Surrogate-model predictions

| crystal | functional | remark | work of separation W_sep [J/m^2] |
|---|---|---|---|
| Nb₃Au(100) on a Cu₂CdGeSe₄(001) substrate | surrogate r2SCAN+rVV10 | this method failed a lab check: work of separation | 2.42 |
| interface between Zr(0001) and Si₃N₄(0001) (β-silicon nitride type) | surrogate r2SCAN+rVV10 | this method failed its lab check | 3.61 |
| P63/mmc AlTi4N3(0001) on R-3 YI3(0001) | surrogate r2SCAN+rVV10 | this method failed a lab check: work of separation | 0.74 |
| FeNi₃(100) on a LaCuO₃(011̄2) substrate | surrogate r2SCAN+rVV10 | - | 4.38 |
| CoPt(101) on an Ag₃AsS₃(112̄0) substrate | surrogate r2SCAN+rVV10 | this method failed a lab check: work of separation | 1.72 |
| SiTe₂(101̄0) on a NaTmS₂(0001) substrate | surrogate r2SCAN+rVV10 | this method failed a lab check: work of separation | 0.42 |
| CoB(110) on an InP(100) substrate | surrogate r2SCAN+rVV10 | this method failed a lab check: work of separation | 3.04 |
| P-3m1 NiTe2(0001) on C2/m Sc2Si2O7(110) | surrogate r2SCAN+rVV10 | this method failed a lab check: work of separation | 0.36 |
| NdSb(100) on a Zr₂Si(001) substrate | surrogate r2SCAN+rVV10 | - | 2.19 |
| Cmcm ZrTe5(010) on Pm-3m TbMg(100) | surrogate r2SCAN+rVV10 | - | 2.35 |
| Sn(100) on a Ti(101̄1) substrate | surrogate r2SCAN+rVV10 | - | 2.96 |
| HfGe₂(010) on a CaO₂H₂(0001) substrate | surrogate r2SCAN+rVV10 | this method failed a lab check: work of separation | 0.45 |